# ML estimates for real and hypothetical materials

We ran ML-r2SCAN+rVV10 on a-Te0.56Sb0.23As0.11Se0.1 (remark: a learned potential made the glass) and found that its E_form is 0.03 eV atom⁻¹.

We ran ML-r²SCAN on the Si–Hf antisite pair in Sc2HfSi2 (P4/mbm) (charge: 0) and found that its formation energy of a pair of neighbouring anti-site defects is 3.69 eV.